Estimated by a model fitted to DFT

Mn on Hf's site next to interstitial H in monoclinic HfO2 [P21/c] was studied in ML-estimated hybrid DFT (HSE06) (remark: shallow levels aren't counted), where its transition level above valence band (0/-1) equals 2.49 eV.

Within ML-hybrid DFT (HSE06), Ga on Si's site next to Sn on Si's site in α-quartz SiO2 [P3221] (remark: shallow levels aren't counted) is found to have a transition level above valence band (-1/-2) of 7.29 eV.